Machine-learning estimates for materials that may not exist (not calculations).

Calculations on Cu(001)/MoSi-terminated Mo5Si3(110) with ML-r2SCAN+rVV10 (remark: this method failed a lab check) yield a W_sep of 3.66 J/m².
With ML-r2SCAN+rVV10, we obtain for Ta(110)/SrF2(110) (remark: this method failed a lab check) a W_sep of 0.72 J/m².
Calculations on Pt(111)/SrF2(111) with ML-r2SCAN+rVV10 (remark: this method failed a lab check) yield a W_sep of 0.53 J/m².
Calculations on Y(0001) on K-ended KMgF3(001) (cubic perovskite structure) with ML-r2SCAN+rVV10 (remark: this method failed a lab check) yield a W_sep of 0.46 J/m².
With ML-r2SCAN+rVV10, we obtain for Au(001) on TiAl-ended Ti3AlN(111) (antiperovskite structure) (remark: this method failed a lab check) a W_sep of 4.17 J/m².
With ML-r2SCAN+rVV10, we obtain for Rh(001) on In2O3(11−20) (corundum structure) (remark: this method failed a lab check) a W_sep of 2.14 J/m².
With ML-r2SCAN+rVV10, we obtain for Nb(110)/Al-terminated Ti2AlC(0001) (remark: this method failed a lab check) a W_sep of 3.85 J/m².
With ML-r2SCAN+rVV10, we obtain for Pd(001) on AlPO4(10−12) (berlinite structure) (remark: this method failed a lab check) a W_sep of 0.71 J/m².
With ML-r2SCAN+rVV10, we obtain for Pb(111)/Mo2N(100) (remark: this method failed a lab check) a W_sep of 1.75 J/m².
Calculations on Bi(0001)/Ni2Si(100) with ML-r2SCAN+rVV10 (remark: this method failed a lab check) yield a W_sep of 1.37 J/m².
Calculations on Cu(001)/Mo-terminated Mo2B(001) with ML-r2SCAN+rVV10 (remark: this method failed a lab check) yield a W_sep of 4.14 J/m².
With ML-r2SCAN+rVV10, we obtain for Ir(111) on Ta2C(01−12) (anti-CdI2 structure) (remark: this method failed a lab check) a W_sep of 4.75 J/m².